Estimates for ideal, clean interfaces

I4/mmm SnF4(001)/Fm-3m LiI(110) interface by estimated r²SCAN+rVV10 => work of separation 0.32 J/m²
Pnma Ru2Si(010) on P4/mbm RbAlF4(001) by estimated r²SCAN+rVV10 (remark: this method failed a lab check: work of separation) => work of separation 0.21 J/m²
P6_3/m Si3N4(0001)/F-43m ZnS(111)B interface by estimated r²SCAN+rVV10 => work of separation 1.85 J/m²
Pnnm Pd2B(010)/I-4 Ni3P(100) interface by estimated r²SCAN+rVV10 => work of separation 3.08 J/m²
I4/mmm ZrH2(101)/I4/mmm KrF2(112) interface by estimated r²SCAN+rVV10 (remark: this method failed a lab check: work of separation) => work of separation 5.58 J/m²
C2/m Nb6C5(11-1)/I4/mmm K2UO4(001) interface by estimated r²SCAN+rVV10 (remark: this method failed a lab check: work of separation) => work of separation 1.4 J/m²
Pm-3m LaCd(111)/Pnnm CrB4(001) interface by estimated r²SCAN+rVV10 => work of separation 3 J/m²
Pbca HfO2(001)/Fm-3m YN(100) interface by estimated r²SCAN+rVV10 => work of separation 1.86 J/m²
SrO(110)/Zr(0001) interface by estimated r²SCAN+rVV10 (remark: this method failed a lab check: a work of adhesion's change between two substrates) => work of separation 2.35 J/m²
Pm-3m NdB6(111)/Fm-3m NaBr(100) interface by estimated r²SCAN+rVV10 (remark: this method failed a lab check: work of separation) => work of separation 0.36 J/m²
MgF2(101)/Ca(111) interface by estimated r²SCAN+rVV10 (remark: this method failed a lab check: a work of adhesion's change between two substrates) => work of separation 0.66 J/m²
Ti-ended Ti5Si3(10−11)/Li(110) interface by estimated r²SCAN+rVV10 (remark: this method has passed no lab check, and failed one on pairs that react) => work of separation 1.88 J/m²
P42/mnm MnF2(100) on P42/mnm SnO2(100) by estimated r²SCAN+rVV10 => work of separation 2.1 J/m²
NiGe(210)/Hf(0001) interface by estimated r²SCAN+rVV10 (remark: this method has passed no lab check, and failed one on pairs that react) => work of separation 3.41 J/m²
P2_1/m HfTe3(001)/P6_3/mmc Cd(0001) interface by estimated r²SCAN+rVV10 => work of separation 0.63 J/m²
R-3m BaNiF6(11-20)/Immm K2PtS2(011) interface by estimated r²SCAN+rVV10 => work of separation 1.01 J/m²
P-3m1 Ta2C(0001)/P-3m1 Ag2BaS2(0001) interface by estimated r²SCAN+rVV10 (remark: this method failed a lab check: work of separation) => work of separation 2.12 J/m²
Fm-3m TbAs(100)/P6_3/mmc Re(0001) interface by estimated r²SCAN+rVV10 => work of separation 2.52 J/m²
Im-3m Na(110) on Pnnm FeAs2(101) by estimated r²SCAN+rVV10 (remark: this method failed a lab check: work of separation) => work of separation 1.31 J/m²
R-3m Y2C(10-14)/Fm-3m SrO(100) interface by estimated r²SCAN+rVV10 (remark: this method failed a lab check: work of separation) => work of separation 1.67 J/m²
P6_3/mmc NiSb(10-11)/Cmcm ScGe(010) interface by estimated r²SCAN+rVV10 => work of separation 2.39 J/m²
Fm-3m ThP(100) on Pm-3m RuAl(110) by estimated r²SCAN+rVV10 => work of separation 2.89 J/m²
Pm-3m HoHg(110)/Pnma YF3(010) interface by estimated r²SCAN+rVV10 (remark: this method failed a lab check: work of separation) => work of separation 0.77 J/m²
R-3m Y2C(10-14)/Ibam V6Si5(010) interface by estimated r²SCAN+rVV10 => work of separation 2.76 J/m²
Fm-3m Au(100)/P6_3/mmc Ti2AlN(0001) interface by estimated r²SCAN+rVV10 => work of separation 4.47 J/m²
Fd-3m MgCu2(111)/F-43m ZnTe(111)A interface by estimated r²SCAN+rVV10 (remark: this method failed a lab check: work of separation) => work of separation 1.25 J/m²
P-3m1 TiSe2(0001)/R-3m Sr2NBr(0001) interface by estimated r²SCAN+rVV10 (remark: this method failed a lab check: work of separation) => work of separation 0.14 J/m²
MoB2(10−14)/Pb(111) interface by estimated r²SCAN+rVV10 (remark: this method has passed no lab check, and failed one on pairs that react) => work of separation 1.74 J/m²
C2/c Pd5B2(100)/P6_3/mmc Hf(10-10) interface by estimated r²SCAN+rVV10 => work of separation 4.84 J/m²
P4_2/mnm Ti2N(110)/R-3m Y2C(0001) interface by estimated r²SCAN+rVV10 => work of separation 2.32 J/m²
Pm-3m YPt3(100)/Pm-3m LaMg(110) interface by estimated r²SCAN+rVV10 => work of separation 4.07 J/m²
Fm-3m TaN(100) on Imma Zn2SnO4(001) [spinel (100)] by estimated r²SCAN+rVV10 (remark: this method failed a lab check: work of separation) => work of separation 2.62 J/m²